Estimates, from a fitted model

ML-estimated Debye temperature [K]:
Al7La3: 360
Ce2Ca3Si5: 341
TiSbO: 373
HfRu2: 311
AlLuRh2: 349
SrLaAgSeTe2: 194
Ta0.9Zr0.1: 248
Ir0.9Rh0.1: 411
MnTi2O5 (#15): 584
Tl2Os: 167
Cr1.94Fe0.06GeC: 481
Sn2Ti5Al0.5In0.5 (#140): 351
LaNi2Zn0.44Ge1.56: 304
ZrTi2Al7: 588
NbCoBi: 270
Mn0.8624Zn0.0176Ni2.01Sb: 229
GaSi: 387
CaSnP: 276
GdB: 329
HoOs2: 270
SmPdP: 287
GeLi3: 428
Co41Mo8: 474
Er2TiCl2O4: 322